Surrogate-model predictions

- polar orthorhombic HfO2 (Pca21), Al at the Hf position adjacent to As at the Hf position: ML-estimated HSE06 (remark: shallow levels aren't counted) transition level above valence band (+1/0) 0.9 eV